Surrogate-model predictions

According to ML-predicted r2SCAN+rVV10, HfH2(101) on top of Pd4S(100) has a work of separation of 3.4 J/m².

At the ML-predicted r2SCAN+rVV10 level, Pmmn CuTe(001) on C2/m NbSb2(10-1) shows a work of separation of 0.3 J/m².

According to ML-predicted r2SCAN+rVV10, Ta2N(10-10) on top of Al(100) has a work of separation of 3.1 J/m².

At the ML-predicted r2SCAN+rVV10 level, Cr2AlC(0001) on top of CaAg(001) shows a work of separation of 2.4 J/m².

At the ML-predicted r2SCAN+rVV10 level, Pm-3m BaMoO3(100) on Pna21 ZnCl2(010) (remark: this method failed a lab check: work of separation) shows a work of separation of 0.9 J/m².

According to ML-predicted r2SCAN+rVV10, Imma BaAg2(011) on Fm-3m NaBr(100) (remark: this method failed a lab check: work of separation) has a work of separation of 0.4 J/m².

According to ML-predicted r2SCAN+rVV10, Fm-3m ZrN(100) on Pnma LaScO3(100) (remark: this method failed a lab check: work of separation) has a work of separation of 1.8 J/m².

At the ML-predicted r2SCAN+rVV10 level, R-3m HgIn(11-20) on Pm-3m Na3OCl(110) (remark: this method failed a lab check: work of separation) shows a work of separation of 0.9 J/m².

According to ML-predicted r2SCAN+rVV10, Ta(110) on top of LaRu2(100) has a work of separation of 4.2 J/m².

At the ML-predicted r2SCAN+rVV10 level, PtCoO2(0001) on top of Fe4N(110) shows a work of separation of 5.8 J/m².

At the ML-predicted r2SCAN+rVV10 level, P63/mmc Mg(0001) on I41/a CaMoO4(001) (remark: this method failed a lab check: work of separation) shows a work of separation of 0.8 J/m².

According to ML-predicted r2SCAN+rVV10, Nb2Se9(001) on top of LaSeF(10-10) has a work of separation of 0.4 J/m².